Estimated by a model fitted to DFT

According to surrogate HSE06, iodine migration by the vacancy mechanism in SiC (space group P63mc) (4H, on Si's site, paired with a vacancy of Si, charge +1) has a rate-limiting migration barrier of 6.26 eV.
At the ML-estimated HSE level, vanadium migration by the interstitial mechanism in GaAs (space group F-43m) (zinc-blende, charge +1) shows a migration barrier of 1.06 eV.
At the ML-predicted r2SCAN level, Br migration by the interstitial mechanism in BeO (space group P63mc) (wurtzite, charge +1) shows an activation energy for migration of 1.7 eV.
According to estimated r2SCAN, C migration by the interstitial mechanism in SnO (space group P4/nmm) (tetragonal, charge +2) has a migration enthalpy of 1.07 eV.
At the ML-predicted HSE06 level, N atom at an interstitial site in charge state +1 in SiO2 (α-quartz) shows a diffusion barrier of 1.71 eV.
According to estimated r2SCAN, Fe in interstitial configuration with charge +3 in ZrO2 (tetragonal) has a migration enthalpy of 1.93 eV.
At the ML-predicted r2SCAN level, Te migration by the interstitial mechanism in Sc2O3 (space group Ia-3) (bixbyite, charge +4) shows a migration enthalpy of 2.27 eV.
According to ML-estimated HSE06, F on Te moving with a neighbouring V_Te carrying total charge +1 in zinc-blende ZnTe has a rate-limiting migration barrier of 2.04 eV.
At the surrogate HSE06 level, diffusing N interstitials in the -3 charge state in rock-salt MgO shows a diffusion barrier of 2.04 eV.
At the ML-predicted r2SCAN level, the Nb interstitial [+3] in SiGe (ordered zinc-blende) shows a migration energy of 1.78 eV.
At the ML-HSE06 level, Na on the Al site paired with a Al vacancy carrying total charge -5 in Al2O3 (corundum) shows a migration barrier of 2.41 eV.
According to ML-estimated r2SCAN, interstitial C with charge -1 in GaP (space group F-43m) (zinc-blende) has a migration barrier of 0.99 eV.
According to ML-r2SCAN, substitutional Be on the Ti sublattice diffusing with a Ti vacancy in rock-salt TiC has an activation energy for migration of 4.75 eV.
According to ML-predicted r2SCAN, Br_i in charge state +1 in BN (zinc-blende) has a rate-limiting migration barrier of 2.68 eV.
At the ML-predicted r2SCAN level, Sb(i) in the +3 charge state in Cu2O (space group Pn-3m) (cuprite) shows a migration barrier of 1.07 eV.
According to ML-r2SCAN, vacancy-mediated P_O (V_O partner) with charge +3 in In2O3 (bixbyite) has a long-range migration barrier of 1.99 eV.
According to surrogate HSE06, Ti in interstitial configuration [+4] in Si3N4 (space group P63/m) (β-phase) has a long-range migration barrier of 0.6 eV.
According to estimated r2SCAN, diffusing Si interstitials, q = 0 in InGaAs2 (ordered zinc-blende) has a migration barrier of 0.58 eV.
According to ML-predicted r2SCAN, S migration by the interstitial mechanism in SnO2 (space group P42/mnm) (rutile, charge 0) has a migration barrier of 0.73 eV.
At the estimated HSE06 level, the -2 state of C in interstitial configuration in Si2N2O (orthorhombic) shows a migration barrier of 1.29 eV.
At the ML-predicted r2SCAN level, Co_i^+3 in silicon shows a long-range migration barrier of 0.97 eV.
At the estimated r2SCAN level, interstitial He in fcc Au shows a migration barrier of 0.28 eV.
According to ML-predicted r2SCAN, the +4 state of the interstitial Fe atom in HfZrO4 (space group Pc) (ordered ferroelectric) has a migration enthalpy of 2.43 eV.
At the estimated r2SCAN level, the interstitial Ru atom [+3] in ZnO (space group P63mc) (wurtzite) shows a migration barrier of 1.29 eV.
At the estimated HSE06 level, interstitial Ru atoms, q = +3 in germanium shows a migration barrier of 1.05 eV.
According to surrogate r2SCAN, Ni hopping via vacancies in La2O3 (space group P-3m1) (hexagonal, on La's site, paired with a vacancy of La, charge -2) has a migration barrier of 2.1 eV.
According to estimated HSE06, interstitially diffusing Au, q = +1 in CdTe (space group F-43m) (zinc-blende) has a migration barrier of 0.49 eV.
According to estimated r2SCAN, interstitial S diffusion in WSe2 (space group P63/mmc) (bulk 2H, charge +2) has a migration barrier of 1.18 eV.
According to surrogate r2SCAN, Pt on interstitial sites in the 0 charge state in GaSb (space group F-43m) (zinc-blende) has a migration barrier of 0.51 eV.
At the surrogate r2SCAN level, interstitial Be diffusion in BAs (space group F-43m) (zinc-blende, charge +2) shows an energy barrier for diffusion (excluding formation) of 1.11 eV.
At the ML-predicted r2SCAN level, P atom at an interstitial site in charge state -1 in rutile TiO2 shows an activation energy for migration of 1.18 eV.
At the ML-estimated HSE06 level, Zn-site Lu with an adjacent Zn vacancy [-1] in zinc-blende ZnSe shows a migration barrier of 1.6 eV.